Values estimated by a neural network for materials that may not exist

Task: estimate the ML-r²SCAN with HSE06 band edges result for the point defect N_O in tetragonal LaZnPO (P4/nmm, no. 129) (remark: further charges may be stable).
Answer: charge-state transition level (+/0) referenced to the VBM 0.01 eV

Q: What does ML-r²SCAN+rVV10 give for the (0001) facet of rhombohedral Ga2AlS4 (R-3m, no. 166)?
A: The ionization potential (IP) is 6.04 eV.